compound	symmetry	system	functional	remark	IP [eV]
O4TaTb(120)	P1, no. 1	from the bulk band edges	ML-HSE06 hybrid DFT	4f levels left out	8.10
B6O18ScSr6Y(10-11)	R-3, no. 148	from the bulk band edges	ML-HSE06 hybrid DFT	-	7.28
Mg7N6Si(112)	Pbcn, no. 60	from the bulk band edges	ML-HSE06 hybrid DFT	-	4.26
Sr6V9O2S22	P-1	(10-1) surface, from the bulk band edges	ML-HSE06 hybrid DFT	-	5.90
F6PdZr(110)	Fm-3m, no. 225	from the bulk band edges	ML-HSE06 hybrid DFT	-	9.84
Cl6Mg2Pb(0001)	P-31m, no. 162	from the bulk band edges	ML-HSE06 hybrid DFT	-	7.48
Li2MgO2(10-11)	P63/mmc, no. 194	from the bulk band edges	ML-r2SCAN+rVV10	-	4.19
M-type CaFe12O19(10-11)	-	from the bulk band edges	ML-r2SCAN+U	-	5.65
BO2SeY(110)	Cmc21, no. 36	from the bulk band edges	ML-HSE06 hybrid DFT	-	5.86
Na7NbP4(111)	Pmn21, no. 31	from the bulk band edges	ML-HSE06 hybrid DFT	-	3.26
Er7In9O24	R-3	(0001) surface, from the bulk band edges	ML-r2SCAN meta-GGA	4f levels left out	6.03
MgNi3O16U4(001)	Pba2, no. 32	from the bulk band edges	ML-r2SCAN meta-GGA	-	6.36
LaCo(AsO4)2	C2	(101) surface, from the bulk band edges	ML-r2SCAN+U	-	7.61
AsO6PtSr2(01-15)	R-3m, no. 166	from the bulk band edges	ML-HSE06 hybrid DFT	-	5.90
TmYO2(O2)	Cm	(010) surface, from the bulk band edges	ML-HSE06 hybrid DFT	4f levels left out	5.55
ZnSO4	P-1	(010) surface, from the bulk band edges	ML-r2SCAN meta-GGA	-	8.39
Mg4Nb2O9(100)	Pbcn, no. 60	from the bulk band edges	ML-r2SCAN+U	-	5.93
GdNbO4(010)	P-1, no. 2	from the bulk band edges	ML-r2SCAN meta-GGA	-	7.39
MnTeO4·H2O	C2/c	(111) surface, from the bulk band edges	ML-r2SCAN+U	-	5.83
InN6Ta3(111)	Ia-3, no. 206	from the bulk band edges	ML-r2SCAN meta-GGA	-	5.70
O10Ru2Sr5(0001)	P63/mmc, no. 194	from the bulk band edges	ML-r2SCAN meta-GGA	-	3.57
CuKO12U2V2(010)	Pc, no. 7	from the bulk band edges	ML-r2SCAN meta-GGA	-	5.63
BaZr(BO3)2	R-3	(0001) surface, from the bulk band edges	ML-HSE06 hybrid DFT	-	5.18
CaMo2O4(102)	Pbcm, no. 57	from the bulk band edges	ML-r2SCAN meta-GGA	-	4.16
BeS2Zn(110)	Pna21, no. 33	from the bulk band edges	ML-HSE06 hybrid DFT	-	6.94
SrGe2O5	C2/c	(111) surface, from the bulk band edges	ML-r2SCAN meta-GGA	-	6.56
Ag2F18RbSbTa2(1-10)	P-1, no. 2	from the bulk band edges	ML-HSE06 hybrid DFT	-	8.49
CuAl3O6	R-3	(01-12) surface, from the bulk band edges	ML-r2SCAN meta-GGA	-	7.08
Bi2GeO5(011)	Pnma, no. 62	from the bulk band edges	ML-r2SCAN meta-GGA	-	5.49
GaO4Ta(11-1)	P21/c, no. 14	from the bulk band edges	ML-r2SCAN meta-GGA	-	8.00
Bi2Te3(01-111)	R-3m, no. 166	from the bulk band edges	ML-r2SCAN+rVV10	-	5.05
La3O24Y13(001)	C2, no. 5	from the bulk band edges	ML-HSE06 hybrid DFT	-	5.54